# Machine-learning estimates for known or invented materials (not first-principles results)

Task: estimate the ML-r²SCAN+rVV10 result for TiSi2(010) (Cmcm)/trigonal SnO2(10-11), lattice match 2 (remark: this method failed a lab check).
Answer: interfacial work of separation 2.72 J m⁻²